# Output of a DFT surrogate for known or invented materials

Task: estimate the ML-DFT (r2SCAN) result for HfSn on InGaAs2(110).
Answer: energy per unit interface area 0.2 J/m²

Q: What does ML-DFT (r2SCAN) give for the Mg5Ga2/InP (110) contact?
A: The energy per unit interface area is 0.0 J/m².

Task: estimate the ML-DFT (r2SCAN) result for the ZrRu/BeTe (110) contact.
Answer: energy per unit interface area 0.7 J/m²

Task: estimate the ML-DFT (r2SCAN) result for the Os/BAs (110) contact.
Answer: energy per unit interface area 2.2 J/m²

Q: What does ML-DFT (r2SCAN) give for TiCu on 4H-SiC(0001)?
A: The energy per unit interface area is 1.1 J/m².

Q: What does ML-DFT (r2SCAN) give for MoNi3 on Si(001), with segregated Bi?
A: The energy per unit interface area is 0.2 J/m².

Task: estimate the ML-DFT (r2SCAN) result for the ScRh/Ge (111) contact.
Answer: energy per unit interface area 0.5 J/m²

Task: estimate the ML-DFT (r2SCAN) result for the PdIn/Si (001) contact, with B segregation.
Answer: energy per unit interface area 0.9 J/m²

Task: estimate the ML-DFT (r2SCAN) result for MoB on GaN(000-1).
Answer: energy per unit interface area 2.1 J/m²

Q: What does ML-DFT (r2SCAN) give for the NiSi2/Ge (001) contact?
A: The energy per unit interface area is 0.8 J/m².

Q: What does ML-DFT (r2SCAN) give for the YSb/AlN (0001) contact?
A: The energy per unit interface area is 1.6 J/m².

Q: What does ML-DFT (r2SCAN) give for Ti2AlN on AlAs(001)?
A: The energy per unit interface area is 0.1 J/m².

Task: estimate the ML-DFT (r2SCAN) result for the Ca2N/AlAs (001) contact.
Answer: energy per unit interface area -0.5 J/m²

Q: What does ML-DFT (r2SCAN) give for the RuO2/AlN (000-1) contact?
A: The energy per unit interface area is -3.4 J/m².

Q: What does ML-DFT (r2SCAN) give for the PdSn3/BP (001) contact?
A: The energy per unit interface area is 0.9 J/m².

Task: estimate the ML-DFT (r2SCAN) result for the Rh2Si/3C-SiC (110) contact.
Answer: energy per unit interface area 1.8 J/m²